Machine-learned estimates follow: all values approximate what the named method would give, and none is a calculation or measurement. Some random noise has been added.

The predicted defect-pair binding energy for one Pd atom in an interstitial position paired with the Li_i defect at nearest-neighbour distance in GaN (P63mc) (remark: all defects neutral), using ML-HSE06, is 1.7 eV.
Question: For the Tl(0001)/ZrO2(-111) (baddeleyite structure) interface with S at a coverage of 1.50 ML (remark: this method failed a lab check: a work of adhesion's change between two substrates), what is the work of separation after relaxation in ML-r2SCAN+rVV10? Answer: 0.55 J/m².
For a system consisting of one Cr atom in an interstitial position at the plane of contact between PtAl2 (relaxed from COD 9009032) and Si(110) (remark: an idealized interface), the ML-r2SCAN dopant segregation energy (best interface site relative to the semiconductor interior, negative if the interface is preferred) is -2.2 eV.
Result for the Al3Sc(111)/Zr-ended aluminium diboride-type ZrB2(0001) junction incorporating 4.4e14 atoms/cm² of O (remark: this method has passed no lab check, and failed one on pairs that react), ML-r2SCAN+rVV10 level, work of separation (relaxed, with the impurity staying on whichever surface gives the lower energy): about 2.6 J/m2.
Method: ML-HSE06; property: defect binding energy (pair and separate parts all uncharged, positive means bound); structure: the Zn_i defect and a substitutional In atom side by side in Si; value: about 1.60 eV.
If you need the work of separation after relaxation for the In(101)/La-ended La2SiO5(010) (X1 oxyorthosilicate structure) interface with O at 0.58 monolayer coverage (remark: not checked against measurements), ML-r2SCAN gives 0.8 J/m².
For a system consisting of the Mo_i defect in the interfacial region of YIn3 (relaxed from COD 1539399)/Si(001) (remark: an idealized interface), the ML-r2SCAN segregation energy is -2.5 eV.
Evaluating the neutral-state binding energy for Se occupying one P site with a single Cl interstitial as its nearest neighbour in zinc-blende InP with ML-HSE06 gives 0.9 eV.
